| Crystal | Space group | Method | Result |
|---|---|---|---|
| C19H20O | Cmc21, No. 36 | ML-r²SCAN+rVV10 | hole effective mass mp* 8.9 m₀ |
| C10H8N2OP2 | P2, No. 3 | ML-r²SCAN+rVV10 | hole effective mass mp* 6.1 m₀ |
| WO(PO4) | C2/c, No. 15 | ML-r²SCAN+U | hole effective mass mp* 3.4 m₀ |
| Hg(AsF6)Cl | C2 | ML-r²SCAN | hole effective mass mp* 6.8 m₀ |
| KVO(AsO4)Cl | P4/nmm, No. 129 | ML-r²SCAN | hole effective mass mp* 4.6 m₀ |
| CsSbZnSe3 | Cmcm | ML-r²SCAN+rVV10 | hole effective mass mp* 0.57 m₀ |
| Cs3SnF5 | Ibam, No. 72 | ML-r²SCAN | hole effective mass mp* 2.14 m₀ |
| Si12H12Br2O6 | P-1, No. 2 | ML-r²SCAN+rVV10 | hole effective mass mp* 2.03 m₀ |
| Na3ZrRuRh3O10 | P4122, No. 91 | ML-r²SCAN | hole effective mass mp* 8.7 m₀ |
| TlFeV2O7 | Ama2, No. 40 | ML-r²SCAN+U | hole effective mass mp* 7.7 m₀ |
| K3Sr9Si5SbO23 | P-3m1, No. 164 | ML-r²SCAN | hole effective mass mp* 7.9 m₀ |
| AgHoTe2 | R-3m | ML-r²SCAN+rVV10 | hole effective mass mp* 0.305 m₀ |
| Rb2SrCeSe4 | P-1, No. 2 | ML-r²SCAN+rVV10 | hole effective mass mp* 2.18 m₀ |
| CsTbZnSe3 | Cmcm | ML-r²SCAN+rVV10 | hole effective mass mp* 0.68 m₀ |
| AcInTe3 | P21/m, No. 11 | ML-r²SCAN+rVV10 | hole effective mass mp* 0.63 m₀ |
| C15H16N4O4 | C2221, No. 20 | ML-r²SCAN+rVV10, without spin-orbit coupling, averaged at 300 K, over all directions | average effective mass of holes 9.8 m₀ |
| GdSc2H6Br3O6 | I4/mcm, No. 140 | ML-r²SCAN+rVV10 | hole effective mass mp* 2.16 m₀ |
| Sr5Nb4Ag2Ge2O19 | Cm, No. 8 | ML-r²SCAN | hole effective mass mp* 2.37 m₀ |
| NaAl11O17 (sodium beta-alumina) | R3m, No. 160 | ML-r²SCAN | hole effective mass mp* 6.4 m₀ |
| GdYGa2O6 | Pmc21, No. 26 | ML-r²SCAN | hole effective mass mp* 3.8 m₀ |
| CsBiCr2O8 | Pnna, No. 52 | ML-r²SCAN | hole effective mass mp* 5.3 m₀ |
| Mg2CoWO6 | P21/c, No. 14 | ML-r²SCAN+U | hole effective mass mp* 6.9 m₀ |
| C8H16N2NiS2 | C2/c, No. 15 | ML-r²SCAN+rVV10 | hole effective mass mp* 14.8 m₀ |
| Rb2NaBi | P63/mmc | ML-r²SCAN+rVV10 | hole effective mass mp* 2.52 m₀ |